Approximate values from a learned model for materials that may not exist (not first-principles results)

Calculations on the V(F) defect in F6 Ga1 Rh1 (space group R-3, No. 148) with ML-r2SCAN with HSE06 band edges (remark: further charges may be stable) yield a (+1/0) defect level above the top of the valence band of 1.71 eV. With ML-DD-RSH-CAM, we obtain for the V(N) defect in Be1 C2 N4 Zn1 (space group I-4, No. 82) (remark: further charges may be stable) a (+1/0) defect level above the top of the valence band of 4.54 eV. Calculations on the H(i) defect in Ca1 K1 S4 Ta1 (space group P21/m, No. 11) with ML-HSE (remark: further charges may be stable) yield a (+1/0) defect level above the top of the valence band of 2.19 eV. Calculations on Zr vacancy in CaZrO3 (space group Pm-3m) with ML-r2SCAN with HSE06 band edges (remark: further charges may be stable) yield a (+1/0) defect level above the top of the valence band of 1.36 eV. With ML-HSE, we obtain for the P(i) defect in Na3 O3 P1 (space group I-43m, No. 217) (remark: further charges may be stable) a (+1/0) defect level above the top of the valence band of 2.38 eV. With ML-r2SCAN+rVV10 with HSE06 band edges, we obtain for La on Ba's site in Ba3Sr3Sb2N2 (space group P63/mmc) (remark: further charges may be stable) a (+1/0) defect level above the top of the valence band of 1.37 eV. Calculations on the Sn(Zn) defect in Cd1 S2 Zn1 (space group I-42d, No. 122) with ML-DD-RSH-CAM (remark: further charges may be stable) yield a (+1/0) defect level above the top of the valence band of 2.40 eV. With ML-r2SCAN with HSE06 band edges, we obtain for the O(i) defect in Mg1 Mo1 O4 (space group P2/c, No. 13) (remark: further charges may be stable) a (+1/0) defect level above the top of the valence band of 1.56 eV. With ML-r2SCAN+rVV10 with HSE06 band edges, we obtain for the S(P) defect in Mg1 P2 Sr2 (space group Cmc21, No. 36) (remark: further charges may be stable) a (+1/0) defect level above the top of the valence band of 1.96 eV. Calculations on the V(H) defect in C3H5LiO2 (space group P21/c, No. 14) with ML-r2SCAN with HSE06 band edges (remark: further charges may be stable) yield a (+1/0) defect level above the top of the valence band of 1.78 eV. With ML-HSE, we obtain for the Ba(Rb) defect in Ge1 O4 Rb2 Tl2 (space group P21/m, No. 11) (remark: further charges may be stable) a (+1/0) defect level above the top of the valence band of 2.78 eV. Calculations on the Cl(S) defect in Cd1 Cu2 S3 Se1 Si1 (space group Cm, No. 8) with ML-HSE (remark: further charges may be stable) yield a (+1/0) defect level above the top of the valence band of 2.01 eV.